hexagonal RbYO<sub>2</sub> [#194] | ML-r²SCAN | bulk modulus B: 89 GPa
monoclinic Li<sub>3</sub>NdN<sub>2</sub> [#14], native N interstitial (N<sub>i</sub>) | ML-r²SCAN with HSE06 band edges (remark: further charges may be stable; 4f levels left out) | (+1/0) CTL above the VBM: 0.99 eV
Y6ZnFe3Ni3Sn6 [Im-3] | ML-r²SCAN | plasma frequency ω<sub>p</sub>: 1.66 eV
SrSnPd2O6 [C2/m], (001) surface | ML-r²SCAN | E<sub>vac</sub> − E<sub>VBM</sub>: 2.66 eV
monoclinic As<sub>2</sub>Se<sub>3</sub> [#14], Si on the As site (SiAs) | an ML model of the study of a defect (r²SCAN+rVV10, against HSE06's band edges) (remark: further charges may be stable) | energy of formation of the defect with the Fermi energy at the gap centre, in the growth limit that favours it: 1.33 eV
Bi(0001) on YAlO3(010) (orthorhombic perovskite structure) | ML-r²SCAN+rVV10 (remark: this method failed a lab check) | reversible work per unit area to separate the interface into two free surfaces: 0.89 J/m2
C10H18ZnTi4O8 [C2/m] | ML-HSE | estimated band gap: 2.98 eV
NiSi2 [I41/amd], (110) surface | ML-r²SCAN | surface formation energy: 1.06 J/m2
In<sub>0.5625</sub>Al<sub>0.4375</sub>P/Al<sub>0.4375</sub>Ga<sub>0.5625</sub>As<sub>0.5625</sub>P<sub>0.4375</sub> heterojunction grown on InP(001) | ML-HSE06 + SOC (remark: this method failed a lab check) | E<sub>v</sub>(In<sub>0.5625</sub>Al<sub>0.4375</sub>P) - E<sub>v</sub>(Al<sub>0.4375</sub>Ga<sub>0.5625</sub>As<sub>0.5625</sub>P<sub>0.4375</sub>): -0.39 eV
AlSb/In<sub>0.3125</sub>Al<sub>0.375</sub>Ga<sub>0.3125</sub>Sb heterojunction grown on InP(001) | ML-HSE06 + SOC (remark: this method failed a lab check) | E<sub>v</sub>(AlSb) - E<sub>v</sub>(In<sub>0.3125</sub>Al<sub>0.375</sub>Ga<sub>0.3125</sub>Sb): -0.39 eV
film of a-Si<sub>0.5</sub>Pr<sub>0.5</sub>O<sub>1.5</sub>N<sub>0.17</sub> on Si | ML-r²SCAN with hybrid band edges (remark: a learned potential made the glass; this method failed a lab check; 4f levels left out) | conduction band offset (Si<sub>0.5</sub>Pr<sub>0.5</sub>O<sub>1.5</sub>N<sub>0.17</sub> minus Si): 2.16 eV
monoclinic BiGaTiS<sub>5</sub> [#11], (001) surface plane, from the bulk band edges | ML-HSE | E<sub>vac</sub> − E<sub>VBM</sub>: 6.33 eV
rhombohedral ZrFe<sub>2</sub>Cu [#166], (0001) surface plane | an ML model of the study of adsorption in HSE06 (starting from r²SCAN's structures) | energy of adsorption of CO from the Heyd–Scuseria–Ernzerhof (HSE06) functional: -2.18 eV
SnCdSiS4 [I-4], (110) surface | ML-r²SCAN+rVV10 | surface formation energy: 0.40 J/m2
rhombohedral Zn<sub>3</sub>InAlN<sub>4</sub> [#146] | ML-HSE06, on the structure from r²SCAN | optical dielectric constant ε<sub>∞</sub> calculated with HSE06: 5.98
monoclinic Sc<sub>2</sub>Al<sub>2</sub>Zn<sub>2</sub>PbO<sub>10</sub> [#6], neutral Zn vacancy (VZn), zinc-rich environment | ML-r²SCAN | formation energy: 6.17 eV